Approximate values from a learned model for possibly hypothetical materials (not simulated directly).

formula  symmetry  method  integrated molar absorption coefficient of the strongest IR band [km/mol]
Pr2Co2O3S2  I4/mmm  ML-r2SCAN and HSE06  2779
H6TeO6  R-3  ML-r2SCAN  6752
Ba2TeSe5  Cm  ML-r2SCAN+rVV10 and r2SCAN  197
Mn4CrIn2CoO12  C2/c  ML-r2SCAN+U and HSE06  2343
BiMg2InN4  Pmn2_1  ML-r2SCAN  1597
Cs3InSbAs  Ima2  ML-r2SCAN  214
Ca2NiSeO6  C2/c  ML-r2SCAN+U and HSE06  1126
Mg2RuO5  I4mm  ML-r2SCAN  1733
Mg2HgAs2  Ibca  ML-r2SCAN  390
Cr3Hg3Se2O17  P6_5  ML-r2SCAN  4999
Na2Ga2Te3S  C2  ML-r2SCAN+rVV10 and r2SCAN  361
BaHBr  P4/nmm  ML-r2SCAN+rVV10 and r2SCAN  2536
Zn2GeSiAs4  I-4  ML-r2SCAN  422
RaSnF4  Cmc2_1  ML-r2SCAN+rVV10 and r2SCAN  338
GeP4Ir3  P-1  ML-r2SCAN  528
CaHf2P2O10  Pm  ML-r2SCAN  2238
Rb2Pb2Se3  I2_13  ML-r2SCAN and HSE06  507
Ca2BeSbP  P-43n  ML-r2SCAN  1522
TlGd(BO3)2  P-1  ML-r2SCAN and HSE06  2822
CsAsH2SO3  P21/c  ML-r2SCAN  1726
Rb2SBr6  I4/m  ML-r2SCAN+rVV10 and r2SCAN  730
YVS3  Pnma  ML-PBEsol+U  519
In2TeSe2  C2/m  ML-r2SCAN+rVV10 and r2SCAN  259
KNa2Mg3NiGeO7  P2_1/c  ML-r2SCAN and HSE06  935